A fitted model's guesses (not calculations).

Compound	Space group	System	Theory	Remark	Result
RbSbF4	P213, no. 198	(210) slab, from the bulk band edges	ML-HSE06	-	ionisation energy 7.4 eV
Na10EuSn12	I-43m, no. 217	vacant tin site	ML-DD-RSH-CAM	further charges may be stable	trap level Et − Ev (+/0) 0.5 eV
amorphous HfO2/crystalline Nb3Be interface	-	-	ML-r2SCAN	a learned potential made the glass; this method failed a lab check	effective work function of the metal on the dielectric 3.8 eV
AuRe on amorphous HfSiO4	-	-	ML-r2SCAN	a learned potential made the glass; this method failed a lab check	effective work function of the metal on the dielectric 4.7 eV
KTl7U2O10	P1, no. 1	uranium–thallium anti-site defect pair, charge: 0	ML-r2SCAN	-	defect formation energy E_form of a closely spaced antisite pair 2.5 eV
Na (110) in contact with SrO (110)	-	-	ML-r²SCAN+rVV10	this method failed a lab check	work of separation (WoS) 0.9 J/m^2
La3AlO6	Cmc21, no. 36	magnesium-for-lanthanum substitution, under the most favorable growth conditions for the defect	ML-r²SCAN with HSE06 band edges	further charges may be stable	formation energy ΔEf with the Fermi level at the center of the bandgap 0.9 eV
Li2CuGeS4	I-42m	-	ML-r2SCAN	-	modulus of rigidity (G) 17 GPa
amorphous Y0.8Ta0.2O1.7 on monolayer MoS2	-	-	ML-r²SCAN with hybrid band edges	a learned potential made the glass; this method failed a lab check	conduction band discontinuity (Y0.8Ta0.2O1.7 relative to MoS2) 3.2 eV
HfMo2/β-Ga2O3 (100) interface	-	-	ML-r²SCAN with HSE06 band edges	this method failed a lab check	n-type Schottky barrier 0.2 eV
Ca2Zn15Sn4Pt3Au2	Cm, no. 8	-	ML-r2SCAN	-	intraband plasma frequency 3.8 eV
Ge0.16Si0.07S0.77 glass	-	-	an ML model of a learned potential	-	density (d) 2.1 g/cm^3
amorphous Co57Nb43 oxide	-	-	ML-r²SCAN+rVV10	a learned potential made the glass	formation energy E_f -2.4 eV atom⁻¹
β-Al0.75In0.25GaO3/β-AlGaO3 interface grown on β-Al1.5In0.5O3(001)	-	-	an ML model of a dielectric-dependent hybrid + SOC	this method failed a lab check	valence band lineup (β-Al0.75In0.25GaO3 measured from β-AlGaO3) 0.1 eV
C16H10N4	P-1	(10-1) surface, from the bulk band edges	ML-HSE06	-	ionisation energy 5.9 eV
amorphous SiO2/HfO2 gate stack with 50% Lu–50% In oxide dipole layer	-	-	ML-r2SCAN	a learned potential made the glass; this method failed a lab check; the HfO2 is largely crystalline	threshold voltage shift ΔVth -0.17 V
Sr2Ca2Y2TeRuO12	Pc, no. 7	-	ML-HSE06	-	estimated energy gap 2.2 eV
NaMg3SnCl6	R-3c, no. 167	-	ML-r2SCAN	-	modulus of rigidity (G) 14 GPa
C5Li5NiP5O3	P-1, no. 2	-	ML-r²SCAN+rVV10	-	electron effective mass m* 1.9 m0
Si0.74Zr0.2B0.06O1.97 glass	-	-	ML-r²SCAN+rVV10	a learned potential made the glass	modulus of elasticity in tension 64 GPa
In0.25Ga0.75As0.6875Sb0.3125/In0.1875Al0.8125As0.5Sb0.5 on In0.375Al0.625As(001)	-	-	ML-HSE06 + SOC	this method failed a lab check	conduction band lineup (In0.1875Al0.8125As0.5Sb0.5 measured from In0.25Ga0.75As0.6875Sb0.3125) 0.6 eV
GaAs0.625Sb0.375/AlSb on InAs(001)	-	-	ML-HSE06 + SOC	this method failed a lab check	valence band lineup (GaAs0.625Sb0.375 measured from AlSb) 0.3 eV
Pd5Cu2Ag	I4/mmm, no. 139	-	ML-r2SCAN	-	bulk elastic modulus 168 GPa
Cs4Sn2Br3Cl9	P4mm, no. 99	(100) slab	ML-r2SCAN	-	ionisation energy 6.4 eV
ZnMg6Sn	P-1, no. 2	-	ML-r2SCAN	-	estimated energy gap 0.0 eV
SrRuO3 (100) [Pnma] on top of CoSb3 (110) [Im-3]	-	-	ML-r²SCAN+rVV10	this method failed a lab check	work of interfacial separation 1.6 J/m^2
Li3P (10-11) [P63/mmc] with a MgS (100) [Fm-3m] overlayer, lattice match 3	-	-	ML-r²SCAN+rVV10 with HSE06 band edges	-	valence band lineup (MgS measured from Li3P) -1.7 eV
V2AlC/InAs (001) interface	-	-	ML-r²SCAN with HSE06 band edges	this method failed a lab check	n-type Schottky barrier -0.5 eV
K6Na2Tb2CeCl20	P1, no. 1	-	ML-r²SCAN+rVV10	-	electron effective mass m* 48 m0
Ni6SiSb	P321	-	ML-r2SCAN	-	estimated energy gap 0.0 eV
RaGe6N8	Imm2, no. 44	(100) slab, from the bulk band edges	ML-HSE06	-	ionisation energy 6.5 eV
HfZrTeSe2	I4122	-	ML-HSE06	-	estimated energy gap 0.0 eV